Surrogate-model predictions

surrogate r2SCAN+rVV10 predicts that Fm3̄m Mg₂Ge(110) with a Fm3̄m Ag(100) overlayer (remark: this method failed a lab check: work of separation) has a work of separation per unit area of 1.62 J/m^2.

surrogate r2SCAN+rVV10 gives Pm-3m LuPd(111) on I41/a BaWO4(001) (remark: this method failed a lab check: work of separation) a work of separation per unit area of 1.24 J/m^2.